Machine-learning estimates, not calculations

Formula	Space group	Case	Method	Remark	Result
β-Ga2O3	-	substitutional P on the Ga site with the Hf_Ga substitutional defect as its nearest neighbour	ML-HSE06	shallow levels aren't counted	location of ε(+3/+1) above the valence band edge 3.24 eV
beta-Si3N4	P63/m	missing silicon atom beside arsenic in place of one nitrogen atom	ML-HSE06	shallow levels aren't counted	(-2/-3) level measured from the valence band maximum 4.29 eV
rutile TiO2	P42/mnm	I on O's site next to interstitial F	estimated HSE06	shallow levels aren't counted	+4/+3 thermodynamic level (from VBM) 0.45 eV
CaF2	Fm-3m	Zr_Ca-N_i complex	ML-HSE06	shallow levels aren't counted	(+4/+3) level measured from the valence band maximum 1.65 eV
4H-SiC	-	Sc_C-F_i pair	ML-predicted HSE06	shallow levels aren't counted	position of the -1/-2 level above the VBM 2.46 eV
bixbyite In2O3	Ia-3	C replacing an O atom next to a vacant In site	ML-HSE06	shallow levels aren't counted	ε(+3/+2) referenced to the valence band edge 2.21 eV
monoclinic ZrO2	P21/c	nearest-neighbor pair of substitutional Ge on the Zr sublattice and a Fe_Zr substitution	ML-estimated HSE06	shallow levels aren't counted	-2/-4 ionization level above the VBM 4.06 eV
zinc-blende CdTe	F-43m	substitutional F on the Te site next to Mg substituting for Cd	surrogate HSE06	shallow levels aren't counted	location of ε(+1/-1) above the valence band edge 1.45 eV